Machine-learning estimates, not calculations

[surrogate HSE06] wurtzite AlN, nearest-neighbor pair of Sn on the Al site and substitutional Si on the Al sublattice: binding energy (positive if they attract) (Si_Al(-1) + Sn_Al(-1) → Si_Al–Sn_Al(-2)) = 1.04 eV
[estimated HSE06] monoclinic Ga2O3, single Ta atom replacing Ga directly beside an empty Ga lattice site: binding energy (Fermi level at the host's own trapped hole's level) = -0.85 eV
[ML-HSE06] hexagonal La2O3, C on La's site next to a vacancy of La: binding energy (positive if they attract) (between neutral defects) = 4.49 eV
[ML-HSE06] wurtzite GaN, Ga_i interstitial beside Fe on the Ga site: association energy for Fe_Ga(-1) + Ga_i(+1) → Fe_Ga–Ga_i(0) = 1.95 eV
[ML-predicted HSE06] 2H-WS2, nearest-neighbor pair of a V_W vacancy and titanium at a tungsten site: complex binding energy for total charge -1 = 0.91 eV
[surrogate HSE06] diamond cubic Si, substitutional vanadium atom paired with the Si self-interstitial: pairing energy for Fermi energy at mid-gap (positive if bound) = 1.97 eV
[surrogate HSE06] wurtzite ZnO, Si substituting for Zn directly beside one F atom in place of a host O atom: neutral complex dissociation energy = -1.35 eV
[surrogate HSE06] diamond, complex of N at a C site and interstitial O: binding energy (attraction positive) for N_C(+1) + O_i(0) → N_C–O_i(+1) = 1.26 eV
[ML-estimated HSE06] periclase (MgO), Ti on Mg's site next to interstitial Cl: neutral binding energy = 1.82 eV
[ML-estimated HSE06] HfO2 (Pca21), 1NN complex of a single H interstitial with Na at a site normally held by Hf: binding energy (attraction positive) for Na_Hf(+1) + H_i(+1) → Na_Hf–H_i(+2) = 0.38 eV
[ML-estimated HSE06] tetragonal rutile SnO2, V_O-Fe_i pair: E_B (neutral) = 0.85 eV
[ML-predicted HSE06] θ-Al2O3, vacancy on the O site beside substitutional Ge on the Al sublattice: binding energy (positive if they attract) (between neutral defects) = 1.91 eV